# Neural-network predictions for known or invented materials

When CdCaF₄ in P4/mmm, no. 123 is calculated with ML-r²SCAN+SOC, the valence spin splitting is 0.00 meV.

We ran ML-r²SCAN+SOC on KInPBr₂F₇ in P4/mmm, no. 123 and found that its valence spin splitting is 0.00 meV.

We ran ML-r²SCAN+SOC on CsBF₄ in P2₁, no. 4 and found that its valence spin splitting is 2.59 meV.

We ran ML-r²SCAN+SOC on RbK₂HgBr₅ in I4/mcm, no. 140 and found that its valence spin splitting is 0.00 meV.

We ran ML-r²SCAN+SOC on SrGeF₄ in P4/nmm, no. 129 and found that its valence spin splitting is 0.00 meV.

When Ta₃AsN₆O₂₄ in R3, no. 146 is calculated with ML-r²SCAN+SOC, the valence spin splitting is 0.09 meV.

We ran ML-r²SCAN+SOC on RbCaCd₃Ag₄Br₁₃ in C2/c, no. 15 and found that its valence spin splitting is 0.00 meV.

When TlICl₄ in I4/mcm, no. 140 is calculated with ML-r²SCAN+SOC, the valence spin splitting is 0.00 meV.

When Cs₂In₂B₂P₄O₁₆(OH)₂ in P2₁/c, no. 14 is calculated with ML-r²SCAN+SOC, the valence spin splitting is 0.00 meV.

We ran ML-r²SCAN+SOC on InTlCl₆ in C2, no. 5 and found that its valence spin splitting is 5.43 meV.

We ran ML-r²SCAN+SOC on Pb₁₂P₉O₂₀F₂₉ in I4/m, no. 87 and found that its valence spin splitting is 0.00 meV.

When Na₆ZnH₈ in Fm-3m, no. 225 is calculated with ML-r²SCAN+SOC, the valence spin splitting is 0.00 meV.